glassy Fe<sub>57</sub>B<sub>36</sub>C<sub>7</sub> by ML-r2SCAN meta-GGA (remark: a learned potential made the glass) -> E<sub>form</sub> 0.05 eV/atom
glassy HfO<sub>2</sub>-La<sub>2</sub>O<sub>3</sub>-ZrO<sub>2</sub>-Ta<sub>2</sub>O<sub>5</sub> (25.5 mol% ZrO<sub>2</sub>, 19.1 mol% La<sub>2</sub>O<sub>3</sub> and 8.3 mol% Ta<sub>2</sub>O<sub>5</sub>, balance HfO<sub>2</sub>) by ML-r²SCAN+rVV10 (remark: a learned potential made the glass) -> E<sub>form</sub> -3.67 eV/atom
glassy Se<sub>56</sub>Te<sub>18</sub>Ge<sub>17</sub>Sb<sub>9</sub> by ML-r²SCAN+rVV10 (remark: a learned potential made the glass) -> E<sub>form</sub> -0.11 eV/atom
glassy TiO<sub>2</sub>/Y<sub>2</sub>O<sub>3</sub>-doped ZnO (10.7 mol% TiO<sub>2</sub> and 7 mol% Y<sub>2</sub>O<sub>3</sub>) by ML-r²SCAN+rVV10 (remark: a learned potential made the glass) -> E<sub>form</sub> -2.13 eV/atom
melt-quenched amorphous Ni<sub>62</sub>C<sub>38</sub> by ML-r2SCAN meta-GGA (remark: a learned potential made the glass) -> E<sub>form</sub> 0.32 eV/atom
melt-quenched amorphous Co<sub>55</sub>Y<sub>45</sub> by ML-r2SCAN meta-GGA (remark: a learned potential made the glass) -> E<sub>form</sub> 0.02 eV/atom
melt-quenched amorphous Co<sub>53</sub>Ti<sub>26</sub>Si<sub>11</sub>B<sub>10</sub> by ML-r2SCAN meta-GGA (remark: a learned potential made the glass) -> E<sub>form</sub> -0.26 eV/atom
amorphous Co51Ba49 oxide by ML-r²SCAN+rVV10 (remark: a learned potential made the glass) -> E<sub>form</sub> -2.30 eV/atom